All results below come from a machine-learned surrogate that estimates what the named method would give; none is a calculation or measurement. Some random noise has been added.

If ML-predicted HSE06 is used for a vacancy with three Mg and one B on neighbouring lattice sites in diamond cubic Si (Fd-3m), the resulting total association energy (energy released when the vacancy and all dopants come together, all species neutral) is about 5.0 eV.
The short answer is that the ML-predicted HSE06 binding energy (positive if they attract) (between neutral defects) for the chromium interstitial next to substitutional germanium (Cr_{i}–Ge_{Si}) in diamond cubic silicon is 0.1 eV.
This section concerns a complex of a germanium monovacancy and a hafnium dopant on a germanium site (V_{Ge}–Hf_{Ge}) in zinc-blende Si₀.₅Ge₀.₅ (chemically ordered alloy), whose E_bind (neutral defects, positive if bound) in ML-predicted HSE06 is 2.6 eV.
Method: ML-predicted HSE06; property: attachment energy (one extra neutral interstitial joining a neutral cluster, positive if bound); structure: a vacancy whose nearest neighbours include four S in Ge after capturing an interstitial zinc atom; value: 1.8 eV.
Result for the defect in diamond cubic Si (Fd-3m) made by adding an extra silver atom between lattice sites to a complex of one vacancy and one Mg on adjoining lattice sites, ML-predicted HSE06 level, incremental binding energy (separate cluster and interstitial minus the combined complex, all neutral): 3.26 eV.
With ML-predicted HSE06, the binding energy (positive if they attract) (between neutral defects) for tellurium on a lattice site next to cobalt on a lattice site (TeGe–CoGe) in diamond-cubic Ge (Fd3̄m, cubic) is about 2.2 eV.
